* a-Ga-H (13 at.% H, balance Ga, density 2.372 g/cm³): ML-r2SCAN+rVV10 (remark: a learned potential made the glass; the potential biases the coordination) average coordination number Z 4.8
* amorphous Sb27As6Se67: ML-r2SCAN+rVV10 (remark: a learned potential made the glass) average coordination number Z 2.5
* amorphous Si68H32 at 1.923 g/cm³: ML-r2SCAN+rVV10 (remark: a learned potential made the glass; the potential biases the coordination) average coordination number Z 4.0
* amorphous Fe50Ti22Ta28: ML-r2SCAN (remark: a learned potential made the glass) average coordination number Z 12.6
* a-Te-S-La (9 at.% S and 7 at.% La, balance Te): ML-r2SCAN+rVV10 (remark: a learned potential made the glass) average coordination number Z 2.6
* amorphous Co-Al-B-Cr alloy (29 at.% Al, 19 at.% B and 5 at.% Cr, balance Co): ML-r2SCAN (remark: a learned potential made the glass) average coordination number Z 12.0
* amorphous Co68In16B16: ML-r2SCAN (remark: a learned potential made the glass) average coordination number Z 11.6
* amorphous Fe56P28W10Ta6: ML-r2SCAN (remark: a learned potential made the glass) average coordination number Z 11.6
* a-B-H-Al (22 at.% H and 13 at.% Al, balance B, density 1.552 g/cm³): ML-r2SCAN+rVV10 (remark: a learned potential made the glass; the potential biases the coordination) average coordination number Z 5.8
* amorphous Fe-B-Co-Hf alloy (18 at.% B, 12 at.% Co and 8 at.% Hf, balance Fe): ML-r2SCAN (remark: a learned potential made the glass) average coordination number Z 12.2
* a-As-Te-Ge (33 at.% Te and 18 at.% Ge, balance As): ML-r2SCAN+rVV10 (remark: a learned potential made the glass) average coordination number Z 2.9
* a-Se-Si-Ba (23 at.% Si and 19 at.% Ba, balance Se): ML-r2SCAN+rVV10 (remark: a learned potential made the glass) average coordination number Z 3.7